Machine-learning estimates, not calculations

Within estimated r2SCAN+rVV10, a LaRh2(111)/YGe3(010) junction is found to have a work of separation of 3.02 J/m².
a Pt3Si(11-1)/tetragonal HfO2(101) junction was studied in estimated r2SCAN+rVV10 (remark: this method failed a lab check: work of separation), where its work of separation equals 1.15 J/m².
a GaSb(110)/SrCl2(110) junction was studied in estimated r2SCAN+rVV10, where its work of separation equals 0.28 J/m².
Within estimated r2SCAN+rVV10, P63/mmc Hf(0001) on I-4 Zr3Te(101) is found to have a work of separation of 3.03 J/m².
Within estimated r2SCAN+rVV10, the In(101)/Y2Si2O7(111) (thortveitite structure) interface (remark: this method failed a lab check: a work of adhesion's change between two substrates) is found to have a work of separation of 0.51 J/m².
a Ta2GaC(0001)/Sr3P2O8(0001) junction was studied in estimated r2SCAN+rVV10 (remark: this method failed a lab check: work of separation), where its work of separation equals 0.48 J/m².
a MoSi2(101)/Ti3B4(001) junction was studied in estimated r2SCAN+rVV10, where its work of separation equals 3.96 J/m².
a Sr(10-11)/La2O2Se(01-11) junction was studied in estimated r2SCAN+rVV10 (remark: this method failed a lab check: work of separation), where its work of separation equals 0.96 J/m².
Within estimated r2SCAN+rVV10, a Ta3Al2C(100)/W2C(111) junction is found to have a work of separation of 5.43 J/m².
a LuVO4(110)/Mg4Nb2O9(0001) junction was studied in estimated r2SCAN+rVV10, where its work of separation equals 0.85 J/m².
a TaRu(110)/Mg(0001) junction was studied in estimated r2SCAN+rVV10, where its work of separation equals 2.79 J/m².
Within estimated r2SCAN+rVV10, a Cd(0001)/Pd3Te2(110) junction is found to have a work of separation of 1.55 J/m².